Throughout this document, values are a machine-learned model's estimates of what the named functional would produce, not calculations or measurements. Some random noise has been added.

The binding energy (separated minus paired, all defects neutral) obtained with surrogate hybrid DFT (HSE06) for WSe2 monolayer with an adsorbed Sc atom sitting right next to an extra C atom on the monolayer is about 3.7 eV.
We report the surrogate r2SCAN+rVV10 relaxed separation work for Ag(001)/SnO2(110) (rutile structure) with 1.4e15 H atoms per square centimetre between film and substrate (remark: this method failed a lab check: a work of adhesion's change between two substrates) as 0.3 J/m^2.
The surrogate hybrid DFT (HSE06) functional places the binding energy (positive if they attract) (between neutral defects) for a C dopant on a Ce site next to C at an interstitial site (C_Ce–C_i) in fluorite cerium dioxide at 6.3 eV.
In surrogate hybrid DFT (HSE06), the binding energy (positive if they attract) (between neutral defects) associated with the Au_Ge–Fe_Ge complex in tetragonal GeO2 is about 0.9 eV.
For reference, the surrogate hybrid DFT (HSE06) binding energy for neutral pair from neutral constituents (energy cost of separating the pair) for the Nb$_{B}$–Se$_{As}$ complex in cubic AsB (F$\bar{4}$3m, No. 216) is about 1.29 eV.
